Estimates for ideal, clean interfaces

With surrogate r2SCAN+rVV10, we obtain for TiSi<sub>2</sub>(010) [Cmcm]/cubic ErSb(100) a work per unit area to separate the interface into two free surfaces of 1.84 J m-2.
With surrogate r2SCAN+rVV10, we obtain for I41/amd BaCu2O2(100) on Fd-3m ZnFe2O4(111) a work per unit area to separate the interface into two free surfaces of 1.27 J m-2.
With surrogate r2SCAN+rVV10, we obtain for C2/m TaAs2(10-1) on Fm-3m TbN(100) (remark: this method failed a lab check: work of separation) a work per unit area to separate the interface into two free surfaces of 1.04 J m-2.
Calculations on cubic ScAl<sub>3</sub>(111)/monoclinic Ga<sub>4</sub>GeO<sub>8</sub>(20-1) with surrogate r2SCAN+rVV10 (remark: this method failed a lab check: work of separation) yield a work per unit area to separate the interface into two free surfaces of 1.13 J m-2.
With surrogate r2SCAN+rVV10, we obtain for tetragonal NbPd<sub>3</sub>(112)/cubic TiRu(100) a work per unit area to separate the interface into two free surfaces of 4.07 J m-2.
With surrogate r2SCAN+rVV10, we obtain for cubic LaSe(100)/tetragonal ScPO<sub>4</sub>(110) (remark: this method failed a lab check: work of separation) a work per unit area to separate the interface into two free surfaces of 0.79 J m-2.
Calculations on β′-TaRu(111)/fluorite-type NiSi<sub>2</sub>(110) with surrogate r2SCAN+rVV10 yield a work per unit area to separate the interface into two free surfaces of 4 J m-2.
Calculations on cubic YPt<sub>3</sub>(100)/orthorhombic VB(010) with surrogate r2SCAN+rVV10 yield a work per unit area to separate the interface into two free surfaces of 6.19 J m-2.
With surrogate r2SCAN+rVV10, we obtain for P63/mmc Pm(0001) on Fm-3m Pt(111) a work per unit area to separate the interface into two free surfaces of 4.82 J m-2.
With surrogate r2SCAN+rVV10, we obtain for trigonal NiTe<sub>2</sub>(0001)/hexagonal MgTe(10-10) (remark: this method failed a lab check: work of separation) a work per unit area to separate the interface into two free surfaces of 0.32 J m-2.
Calculations on tetragonal VNi<sub>3</sub>(101)/cubic Ir(111) with surrogate r2SCAN+rVV10 yield a work per unit area to separate the interface into two free surfaces of 5.56 J m-2.
Calculations on a Nb(110)/Mo<sub>2</sub>N(101) stack with surrogate r2SCAN+rVV10 (remark: this method has passed no lab check, and failed one on pairs that react) yield a reversible work per unit area to separate the interface into two free surfaces of 4.69 J m-2.